Values estimated by a neural network for possibly hypothetical materials (not simulated directly):

Si0.69Y0.31O0.774N0.714 glass; ML-r2SCAN+rVV10 (remark: a learned potential made the glass); density (d) 3.67 g/cc
Au2S3Si in P21/c, No. 14; ML-HSE06; predicted energy band gap 2.65 eV
LiFeAsO4 in Pnma, As and Li on each other's sites, charge: 0; ML-r2SCAN; swap energy ΔE_swap for two nearby atoms 3.60 eV
Bi3Sr in Pm-3m, No. 221; ML-r2SCAN; elastic shear modulus 13.4 GPa
cobalt perchlorate in R-3, No. 148, Va_Co; ML-r2SCAN+rVV10 with HSE06 band edges (remark: further charges may be stable); acceptor ionization energy (0/-) 2.25 eV
Fe4LaP12 in I41md, No. 109; ML-PBEsol; elastic shear modulus 126 GPa
SrF2 (110) covered by Rh (111); ML-r2SCAN+rVV10 with HSE06 band edges; Schottky barrier height for electrons 4.37 eV
CuHfSe3Tl in Cmcm, No. 63, T = 300 K; ML-r2SCAN; lattice contribution to thermal conductivity in the isotopically pure limit 1.03 W m⁻¹ K⁻¹
Fe2O10Pb2ThTm2 in Fmm2, No. 42; ML-r2SCAN+U (remark: 4f levels left out); predicted energy band gap 2.27 eV
Au3Cu/Ge (001) contact; ML-r2SCAN with HSE06 band edges (remark: this method failed a lab check); Schottky barrier height for electrons 0.64 eV
Ge6Nb2Ti in C222, No. 21; ML-r2SCAN; formation enthalpy -0.34 eV/atom
Ta5B6 on diamond(110); ML-r2SCAN with HSE06 band edges (remark: this method failed a lab check); Schottky barrier height for electrons 4.43 eV
(Ta2O5)0.77(MgO)0.23 glass; ML-r2SCAN with HSE06's shift (remark: a learned potential made the glass; this method failed a lab check); predicted E_Tauc 4.69 eV
Pm-3m ScPt(111) on Fm-3m TiN(100); ML-r2SCAN+rVV10 (remark: this method failed a lab check); W_sep 2.06 J/m2
chromium metal in Im-3m, No. 229, dilute Se solute; ML-r2SCAN; solution enthalpy referenced to the pure solute element 1.61 eV
antimony in R-3m, No. 166, dilute Zn solute; ML-r2SCAN+rVV10; solution enthalpy referenced to the pure solute element 0.57 eV
ScFe2In in Pmma; ML-r2SCAN; plasma frequency ω_p 3.39 eV
Rh/3C-SiC (001) contact; ML-r2SCAN; interface energy 0.53 J/m2
PdSn3/ZnS (001) contact; ML-r2SCAN; interface energy 0.72 J/m2
Mg3Rh2 in P6/mmm, (10-10) surface; ML-r2SCAN; workfunction 3.59 eV
AsRbTe2 in R-3m, No. 166; ML-r2SCAN+rVV10; hole effective mass 1.10 m_e
BeAu/SiGe (001) contact; ML-r2SCAN with HSE06 band edges (remark: this method failed a lab check); Schottky barrier height for electrons 0.81 eV
Ag2AsBa2Rb2Sb in Amm2, No. 38; ML-r2SCAN; conduction-band effective mass 0.41 m_e
amorphous Si26Ge14As5Se55; an ML model of a learned potential; mass per unit volume 3.58 g/cc